According to ML-r2SCAN with HSE06 band edges, Sn4As3 in contact with ZnO (0001) (remark: this method failed a lab check) has a barrier height ΦBn of -0.4 eV.
According to ML-r2SCAN with HSE06 band edges, Yb3Ge5 in contact with 6H-SiC (000-1) (remark: this method failed a lab check) has a barrier height ΦBn of 2.3 eV.
At the ML-r2SCAN with HSE06 band edges level, PdGe in contact with SiGe (110) (remark: this method failed a lab check) shows a barrier height ΦBn of 0.8 eV.
At the ML-r2SCAN with HSE06 band edges level, GdSi in contact with O-terminated diamond (111) (remark: this method failed a lab check; 4f levels left out) shows a barrier height ΦBn of 3.0 eV.
According to ML-r2SCAN with HSE06 band edges, LaPb3 on GaN(0001) (remark: this method failed a lab check) has a barrier height ΦBn of 1.0 eV.
At the ML-r2SCAN with HSE06 band edges level, Pt2Ge in contact with SiGe (110) (remark: this method failed a lab check) shows a barrier height ΦBn of 0.8 eV.
At the ML-r2SCAN with HSE06 band edges level, CoSi2 in contact with 4H-SiC (000-1) (remark: this method failed a lab check) shows a barrier height ΦBn of 1.3 eV.
At the ML-r2SCAN with HSE06 band edges level, NbNi3 on GaN(0001) (remark: this method failed a lab check) shows a barrier height ΦBn of 1.0 eV.
At the ML-r2SCAN with HSE06 band edges level, Re3B in contact with ZnO (000-1) (remark: this method failed a lab check) shows a barrier height ΦBn of 0.0 eV.
At the ML-r2SCAN with HSE06 band edges level, TiZn2 in contact with ZnO (0001) (remark: this method failed a lab check) shows a barrier height ΦBn of -0.9 eV.
According to ML-r2SCAN with HSE06 band edges, Pt2Te3 on GaN(10-10) (remark: this method failed a lab check) has a barrier height ΦBn of 1.6 eV.
According to ML-r2SCAN with HSE06 band edges, Be4B in contact with InP (110) (remark: this method failed a lab check) has a barrier height ΦBn of 0.0 eV.
According to ML-r2SCAN with HSE06 band edges, PdIn in contact with AlGaN2 (000-1) (remark: this method failed a lab check) has a barrier height ΦBn of 3.0 eV.
According to ML-r2SCAN with HSE06 band edges, Zr5Ge3 in contact with β-Ga2O3 (-201) (remark: this method failed a lab check) has a barrier height ΦBn of -0.2 eV.
According to ML-r2SCAN with HSE06 band edges, ZrPd3 in contact with Ge (110) (remark: this method failed a lab check) has a barrier height ΦBn of 0.5 eV.
According to ML-r2SCAN with HSE06 band edges, K on 6H-SiC(0001) (remark: this method failed a lab check) has a barrier height ΦBn of 0.7 eV.